- CaY4S4 [C2/m]: ML-r2SCAN compression modulus 76 GPa
- Er3GaS6 [Cmc21]: ML-HSE06 electronic contribution to the dielectric constant 5.75
- LaYPdAu(210) surface [F-43m, No. 216]: an ML model of the study of adsorption in HSE06 (starting from r2SCAN's structures) H adsorption energy (HSE06) -0.64 eV
- non-crystalline Al64N20H16 (2.136 g/cm3): ML-r2SCAN (remark: a learned potential made the glass) static relative permittivity 11.9
- non-crystalline (HfO2)0.809(ZrO2)0.128(Sc2O3)0.064: ML-r2SCAN+rVV10 (remark: a learned potential made the glass) formation energy E_f -3.74 eV per atom
- W(100)/1L-SnSe2: ML-r2SCAN+rVV10 with HSE06 band edges (remark: this method failed a lab check) electron Schottky barrier 0.29 eV
- non-crystalline Si0.51Y0.27Al0.22O0.914N0.56: ML-r2SCAN (remark: a learned potential made the glass) energy of formation -2.45 eV per atom
- Ba3SrGd4O8 [P63/mmc, No. 194]: ML-r2SCAN shear elastic modulus 55 GPa
- caesium selenide [Fm-3m, No. 225]: ML-r2SCAN ΔE_f -1.28 eV per atom
- Cu(111)/1L-WSe2: ML-r2SCAN+rVV10 unrelaxed W_sep 0.78 J/m²
- non-crystalline Ge38Si22Sb12S28: ML-HSE06 (remark: a learned potential made the glass) estimated band gap E_g excluding band-tail states 1.67 eV
- amorphous SiO2/HfO2 gate stack with 75% Ce–25% Y oxide dipole layer: ML-r2SCAN (remark: a learned potential made the glass; this method failed a lab check; the HfO2 is largely crystalline) Vth change -0.459 V
- P63/mcm Hf5Al3N(10-10) on P-3m1 SrMg2Sb2(0001): ML-r2SCAN+rVV10 with HSE06 band edges (remark: this method failed a lab check) electron Schottky barrier 0.39 eV
- Sc3BSe6 [P-3]: ML-r2SCAN+rVV10 and HSE06 total (electronic + ionic) dielectric constant 15.8
- GaAlF6 [R-3], Be on Al's site: ML-HSE06 (remark: further charges may be stable) acceptor ionization energy (0/-1) 1.97 eV
- Ni7FeNb16O48 [C2/m, No. 12]: ML-r2SCAN+U shear elastic modulus 77 GPa
- amorphous Sn60Mg23Si17 oxide: ML-r2SCAN+rVV10 (remark: a learned potential made the glass) mass density 5.29 g/cm^3
- InGeSb [P63mc, No. 186]: ML-r2SCAN+rVV10 ΔE_f 0.02 eV per atom
- RbSrAs [Pnma, No. 62]: ML-r2SCAN+rVV10 electron effective mass m* 0.235 mₑ
- ScSi on InGaP2(001): ML-r2SCAN γ_int -0.43 J/m²
- Pt2Ba [P1, No. 1]: ML-r2SCAN, quasi-harmonic to first order average linear CTE at 300 K (r2SCAN) 11.7 ppm/°C
- TlMo2SbO8 [C2/c], (10-1) surface, from the bulk band edges: ML-HSE06 VBM depth below vacuum 7.35 eV
- tricobalt nitride(10-1) surface [C2/m, No. 12]: ML-r2SCAN E_vac − E_F 4.43 eV
- Cd2BeO3 [P63mc, No. 186], beryllium interstitial (Be_{i}): ML-r2SCAN with HSE06 band edges (remark: further charges may be stable) trap level E_t − E_v (+1/0) 1.98 eV